Surrogate-model predictions

Within estimated HSE06 hybrid DFT, a defect pair of a silicon atom occupying an aluminum lattice site and a sulfur atom occupying an oxygen lattice site (Si_Al–S_O) in α-alumina (remark: shallow levels aren't counted) is found to have a (−/+) charge transition level above the VBM of 6.7 eV.

Au on C's site next to interstitial Cr in 3C-SiC (space group F-43m) was studied in ML-estimated HSE06 hybrid DFT (remark: shallow levels aren't counted), where its (−/0) charge transition level below the CBM equals 0.38 eV.

V_Ge-mediated Ru_Ge diffusion in diamond-cubic germanium (space group Fd-3m, #227) (charge state 0) was studied in ML-predicted HSE06 hybrid DFT, where its migration barrier equals 1.56 eV.

Within ML-predicted HSE06 hybrid DFT, a defect pair of a gallium interstitial and an oxygen atom occupying a nitrogen lattice site (Ga_i–O_N) in wurtzite gallium nitride is found to have a binding energy Eb for O_N^• + Ga_i^• -> (O_N–Ga_i)^•• (energy released on pairing) of -0.3 eV.